Machine-learning estimates, not calculations

ferroelectric orthorhombic HfO<sub>2</sub>, defect pair of the H interstitial and the Be interstitial (H<sub>i</sub>–Be<sub>i</sub>)
functional: ML-HSE06
association energy for neutral defects (energy released on pairing): 1.67 eV

β-SiC, defect pair of a N atom occupying a C lattice site and an Ag atom occupying a C lattice site (NC–AgC)
functional: estimated HSE06
association energy for (Ag<sub>C</sub>-N<sub>C</sub>)<sup>-1</sup> formed from Ag<sub>C</sub><sup>-2</sup> + N<sub>C</sub><sup>+1</sup> (energy released on pairing): 1.34 eV

wurtzite GaN (P6<sub>3</sub>mc, hexagonal), defect pair of the Cl interstitial and a Sc atom occupying a Ga lattice site (Cl<sub>i</sub>–Sc<sub>Ga</sub>)
functional: surrogate HSE06
association energy for neutral defects (energy released on pairing): 0.56 eV

ZrHfO<sub>4</sub> (Pc, monoclinic), defect pair of a Ti atom occupying a Hf lattice site and a Ga atom occupying a Zr lattice site (TiHf–GaZr), ordered alloy
functional: ML-HSE06
association energy for (Ga<sub>Zr</sub>-Ti<sub>Hf</sub>)<sup>-1</sup> formed from Ga<sub>Zr</sub><sup>-1</sup> + Ti<sub>Hf</sub><sup>0</sup> (energy released on pairing): 0.21 eV

m-ZrO<sub>2</sub>, defect pair of a P atom occupying a Zr lattice site and a Ba atom occupying a Zr lattice site (PZr–BaZr)
functional: ML-predicted HSE06
association energy for neutral defects (energy released on pairing): 4.09 eV

C (Fd-3m, cubic), defect pair of the Ni interstitial and a substitutional O impurity (Ni<sub>i</sub>–O<sub>C</sub>)
functional: surrogate HSE06
association energy for Fermi energy at the valence band edge (energy released on pairing): 0.16 eV

α-quartz SiO2 (P3221), As on Si's site next to Hf on Si's site
functional: estimated HSE06
association energy for Fermi energy at the valence band edge (energy released on pairing): 0.26 eV

h-BN (P63/mmc), Be on B's site next to Mn on B's site
functional: ML-estimated HSE06
association energy for neutral defects (energy released on pairing): 2.2 eV